Within ML-r²SCAN, a neutral Al vacancy in Pd2AuAl (space group Fm-3m) (Al-rich) is found to have a formation enthalpy of 2.45 eV.
Within ML-HSE06 + SOC, the AlAs1−xSbx (x = 0.1875)/AlAs heterojunction, coherently strained to (001)-oriented GaAs0.875P0.125 (remark: this method failed a lab check) is found to have a barrier height for electrons going from AlAs0.8125Sb0.1875 to AlAs of 0.06 eV.
Hf3ScAl6Ni16 (space group P4/nmm) was studied in ML-r²SCAN, where its incompressibility equals 177 GPa.
Bi2Ga4O9 (space group P1) was studied in ML-r²SCANh, where its high-frequency relative permittivity equals 4.06.
Within ML-r²SCAN+rVV10, KSrAs3O9 (space group R-3m, rhombohedral) is found to have an incompressibility of 94 GPa.
1L PtSe2 contacted by Au(110) was studied in ML-r²SCAN+rVV10, where its unrelaxed work of adhesion equals 0.95 J m⁻².
The (01-12) facet of BeCN2 (space group R-3m, rhombohedral) (from the bulk band edges) was studied in ML-HSE, where its ionization energy equals 6.67 eV.
Ac2Zr4O11 (space group C2/c, monoclinic) was studied in ML-HSE, where its high-frequency relative permittivity equals 3.93.